Estimated by a model fitted to DFT

ML-predicted r2SCAN+rVV10 gives MgCl₂(0001) (P3̄m1) on Ba₃V₂O₈(0001) (R3̄m) a work of separation W_sep of 0.23 J/m^2. ML-predicted r2SCAN+rVV10 predicts that P63/mmc Be(10-10) on P63/mmc La(0001) has a work of separation W_sep of 2.99 J/m^2. ML-predicted r2SCAN+rVV10 predicts that YCuS₂(100) (Pnma) on LuVO₄(110) (I4₁/amd) has a work of separation W_sep of 0.69 J/m^2. ML-predicted r2SCAN+rVV10 predicts that P-3m1 SiTe2(0001) on R-3m SnSb2Te4(0001) (remark: this method failed a lab check: work of separation) has a work of separation W_sep of 0.23 J/m^2. ML-predicted r2SCAN+rVV10 predicts that LaSb(100) (Fm3̄m) on BaHfN₂(001) (P4/nmm) (remark: this method failed a lab check: work of separation) has a work of separation W_sep of 0.59 J/m^2. ML-predicted r2SCAN+rVV10 predicts that Pm-3m TiIr3(110) on Pm-3m ScPd3(111) has a work of separation W_sep of 3.84 J/m^2. ML-predicted r2SCAN+rVV10 gives SrHg(110) (Pm3̄m) on Ni₃Se₂(101̄1) (R32) a work of separation W_sep of 1.48 J/m^2. ML-predicted r2SCAN+rVV10 gives CuGaS₂(101) (I4̄2d) on AlInN₂(100) (Pmc2₁) [wurtzite (11-20)] a work of separation W_sep of 1.31 J/m^2. ML-predicted r2SCAN+rVV10 gives Pa-3 CuS2(100) on Fm-3m HoS(100) a work of separation W_sep of 1.64 J/m^2. ML-predicted r2SCAN+rVV10 predicts that Sr₂Nb₅O₉(001) (P4/mmm) on MoP(101̄1) (P6̄m2) has a work of separation W_sep of 2.08 J/m^2. ML-predicted r2SCAN+rVV10 predicts that TaGe₂(101̄1) (P6₂22) on TaN(112̄0) (P6̄2m) has a work of separation W_sep of 2.23 J/m^2. ML-predicted r2SCAN+rVV10 gives PrH₂(110) (Fm3̄m) on SnTe(110) (Fm3̄m) (remark: this method failed a lab check: work of separation) a work of separation W_sep of 1.08 J/m^2. ML-predicted r2SCAN+rVV10 predicts that Rb₂PtCl₆(111) (Fm3̄m) on LaOF(101) (P4/nmm) has a work of separation W_sep of 0.5 J/m^2. ML-predicted r2SCAN+rVV10 predicts that TiAl₃(101) (I4/mmm) on PtTe(0001) (R3̄m) has a work of separation W_sep of 1.6 J/m^2. ML-predicted r2SCAN+rVV10 predicts that Co₂FeAl(110) (Fm3̄m) on CuTe(001) (Pmmn) has a work of separation W_sep of 1.25 J/m^2. ML-predicted r2SCAN+rVV10 gives P63/mmc NiSb(0001) on R-3 MgTiO3(0001) (remark: this method failed a lab check: work of separation) a work of separation W_sep of 1.3 J/m^2. ML-predicted r2SCAN+rVV10 predicts that C2/m Pt3Si(10-1) on C2/m Hf2Te(001) has a work of separation W_sep of 2.12 J/m^2. ML-predicted r2SCAN+rVV10 gives YVO₄(100) (I4₁/amd) on PrCuS₂(001) (P2₁/c) a work of separation W_sep of 0.79 J/m^2. ML-predicted r2SCAN+rVV10 predicts that Ni₃P(101) (I4̄) on SrCaSi(100) (Pnma) (remark: this method failed a lab check: work of separation) has a work of separation W_sep of 2.02 J/m^2. ML-predicted r2SCAN+rVV10 gives NbRh₃(111) (Pm3̄m) on Co₂MnSn(111) (Fm3̄m) a work of separation W_sep of 4.46 J/m^2. ML-predicted r2SCAN+rVV10 gives InGaN₂(100) (Pmc2₁) [wurtzite (11-20)] on In₄Se₃(100) (Pnnm) a work of separation W_sep of 1.53 J/m^2. ML-predicted r2SCAN+rVV10 gives LaZn₅(0001) (P6/mmm) on Cr₃C(001) (Pnma) a work of separation W_sep of 3.96 J/m^2. ML-predicted r2SCAN+rVV10 predicts that Cmcm TaB(010) on Fm-3m Na2S(110) (remark: this method failed a lab check: work of separation) has a work of separation W_sep of 1.32 J/m^2. ML-predicted r2SCAN+rVV10 predicts that Ta₂Te₃(201̄) (C2/m) on LaCu₂(101̄1) (P6/mmm) has a work of separation W_sep of 1.16 J/m^2. ML-predicted r2SCAN+rVV10 gives TmAu(100) (Pm3̄m) on NiAs(101̄0) (P6₃/mmc) a work of separation W_sep of 2.93 J/m^2. ML-predicted r2SCAN+rVV10 predicts that Cr₂AlC(101̄0) (P6₃/mmc) on Cu(110) (Fm3̄m) has a work of separation W_sep of 2.26 J/m^2. ML-predicted r2SCAN+rVV10 gives VH₂(111) (Fm3̄m) on La₂O₃(0001) (P3̄m1) (remark: this method failed a lab check: work of separation) a work of separation W_sep of 0.86 J/m^2. ML-predicted r2SCAN+rVV10 predicts that TaSi₂(0001) (P6₄22) on YSi₂(101̄0) (P6/mmm) has a work of separation W_sep of 2.6 J/m^2. ML-predicted r2SCAN+rVV10 predicts that P63/mmc CuAlO2(11-20) on Cmc21 Zn2PN3(100) has a work of separation W_sep of 1.65 J/m^2. ML-predicted r2SCAN+rVV10 predicts that Im-3m W(111) on P-3m1 Sc2C(01-11) has a work of separation W_sep of 3.37 J/m^2. ML-predicted r2SCAN+rVV10 predicts that Ir₃Si(001) (I4/mcm) on Ta₃Al₂C(100) (P4₁32) has a work of separation W_sep of 6.1 J/m^2. ML-predicted r2SCAN+rVV10 predicts that ZrRh₃(100) (Pm3̄m) on Ni₃Si(100) (Pm3̄m) has a work of separation W_sep of 4.87 J/m^2.